Estimates, from a fitted model

# ML-estimated band gap [electron volts]; ML-estimated thermal conductivity [W/(cm K)]; ML-estimated modulus of rigidity [GPa]
Sr2MgAs1.8P0.2: 1.58 0.013 27
Rb1.94Na0.06S: 2.74 0.013 7.8
hexagonal In0.8Al0.2N (No. 186): 1.62 0.24 67
Rb2P2S6: 2.88 0.012 6.5
Sr0.45Pb0.55Se: 1.44 0.009 26
HgPPbSe4: 1.70 0.0054 13
ZnAl0.02In1.98Se4: 1.88 0.026 20
Tl4As2S11: 2.02 0.008 10